Compound, Space group, System, Method, Remark, Result
KCdCrF6, P-31c, -, ML-r2SCAN+U, -, effective mass of electrons 1.1 m₀
"KNb0.25Ta0.75O3/LaLu0.25Al0.75O3 heterojunction, strained to Ba0.5Ca0.5Sn0.75Ti0.25O3 (001)", -, -, an ML model of a dielectric-dependent hybrid + SOC, this method failed a lab check, CBO (LaAl0.75Lu0.25O3 − KTa0.75Nb0.25O3) 2.8 eV
Ta3Fe6Bi2B16, R-3m, -, ML-r²SCAN, -, ΔHf -0.3 eV per atom
strontium titanium oxide, P4mm, Ga_Ti, "an ML model of the study of a defect (r2SCAN, against HSE06's band edges, with one trapped carrier's self-interaction removed)", further charges may be stable, "energy of formation of the defect with the Fermi energy at the gap centre, in the growth limit that favours it -0.1 eV"
FGaSi, P4/nmm, -, ML-GGA-PBEsol, -, electron-phonon resistivity at 300 K 25 μΩ·cm
Ag4FeB4, Immm, -, ML-r²SCAN, -, G 56 GPa
Ca2WO5, Cmcm, "(100) surface, from the bulk band edges", ML-HSE, -, ionisation energy 6.4 eV
silicon yttrium aluminum oxynitride glass (Si0.48Y0.29Al0.23O1.16N0.387), -, -, an ML model of a learned potential, -, specific mass 3.5 g/cc